A fitted model's guesses for known or invented materials (not calculations):

ML-HSE gives AgBeFeF$_{6}$ [C2/c] a linear birefringence of 0.029.

ML-HSE gives AuGaO$_{2}$ [P6$_{3}$/mmc] a linear birefringence of 0.366.

ML-HSE predicts that BaSiAg$_{2}$Te$_{5}$SeS$_{14}$ [P$\bar{1}$] has a linear birefringence of 0.422.

ML-HSE gives YSc7Mo12O48 [I41md] a linear birefringence of 0.019.

ML-r²SCAN gives Rb$_{2}$Mn$_{15}$MoO$_{20}$ [P$\bar{1}$] a linear birefringence of 0.170.

ML-r2SCAN and HSE06 predicts that NaCa2EuF8 [I4/mmm] has a linear birefringence of 0.007.

ML-r2SCANh, of the electrons alone, at long wavelengths gives Na3LaO3 [Pm-3m] a linear birefringence of 0.001.

ML-HSE predicts that BaSnTe$_{2}$ [P2$_{1}$/c] has a linear birefringence of 0.267.